Calculated results with some random noise added

| Formula | System | Method | Result |
|---|---|---|---|
| HfO2 | +2 state of interstitially diffusing Mg, polar orthorhombic | approximate r2SCAN | kinetic barrier to long-range diffusion (along [0 0 1]) 2.16 eV |
| diamond cubic Si | Pt_Si-Sn_Si pair | approximate HSE06 | ε(+2/+1) above the valence band maximum 0.02 eV |